README: all listed values are machine-learned estimates of what the stated method would give and should not be cited as calculations or measurements. Some random noise has been added.

The table lists the ML-HSE06 complex binding energy (sum of the two neutral formation energies minus that of the neutral pair) for the nearest-neighbour pair of the N_i defect and Pd occupying one Si site in α-quartz SiO2 as 3.2 eV.
Method: ML-HSE06; property: defect binding energy (pair and separate parts all uncharged, positive means bound); structure: the Mg_Zn substitutional defect and the V_Se defect on neighbouring sites in zinc-blende ZnSe; value: 0.9 eV.
For the N_O substitutional defect and one B atom in place of a host Al atom on neighbouring sites in θ-Al2O3, the ML-HSE06 defect binding energy (pair and separate parts all uncharged, positive means bound) is 0.7 eV.
For a single Cu interstitial adjacent to interstitial Ta in fluorite CeO2, the ML-HSE06 complex binding energy (sum of the two neutral formation energies minus that of the neutral pair) is about 0.5 eV.
For substitutional Be on the Ti site in the first coordination shell of a single vanadium atom replacing Ti in anatase TiO2, we find the ML-HSE06 pair binding energy (neutral charge states, negative if unbound) to be 3.3 eV.
The ML-HSE06 data give the pair binding energy for the centre in bixbyite In2O3 resulting from the capture of the vanadium interstitial by a single O vacancy (remark: all defects neutral) as 0.53 eV.
Entry for the O_S substitutional defect with the O_S substitutional defect as its nearest neighbour in monolayer MoS2: ML-HSE06 binding energy (neutral pair relative to its separate neutral parts, positive if bound) = about 0.9 eV.
ML-HSE06 | a defect pair in ZrSiO4 (I41/amd) with an interstitial Au atom next to the B_i defect | pair binding energy (neutral charge states, negative if unbound) | 3.1 eV
Q: What is the ML-HSE06 defect binding energy (pair and separate parts all uncharged, positive means bound) for SrTiO3 with a single Hf atom replacing Ti sitting right next to substitutional Mg on the Sr site? A: about 0.6 eV.
The table lists the ML-HSE06 complex binding energy (sum of the two neutral formation energies minus that of the neutral pair) for the Mo-on-Y substitution and N at an interstitial site side by side in bixbyite Y2O3 as 3.01 eV.
Property: neutral complex binding energy; system: an interstitial Li atom directly beside one S atom in an interstitial position in zinc-blende InP; ML-HSE06 value: 1.1 eV.
When the Cl_i defect and Na at an interstitial site side by side in rutile GeO2 is treated with ML-HSE06, the neutral-pair binding energy (positive when the pair is more stable than its separate neutral parts) is about 2.8 eV.
Note that the ML-HSE06 binding energy (cost of moving the two defects far apart, all species neutral) for a complex of Na at an interstitial site and an extra Ru atom between lattice sites at nearest-neighbour separation in SnO2 (P42/mnm) is about 0.4 eV.
The predicted defect-pair binding energy for the nearest-neighbour pair of one Sc atom in place of a host Ga atom and Mo at an interstitial site in InGaAs2 (remark: all defects neutral), using ML-HSE06, is 0.82 eV.
Evaluating the binding energy (cost of moving the two defects far apart, all species neutral) for As at a site normally held by O next to a single Mn interstitial in α-Al2O3 with ML-HSE06 gives 4.58 eV.
With ML-HSE06, the pair binding energy for the Cl-on-O substitution directly beside Cl on the O sublattice in bixbyite Sc2O3 (remark: all defects neutral) is about -0.4 eV.
The ML-HSE06 number for the binding energy (energy released when two neutral defects form a neutral pair) of one Nb atom in place of a host Ti atom and an extra Zn atom between lattice sites in adjacent positions in the rutile TiO2 lattice is 0.2 eV.
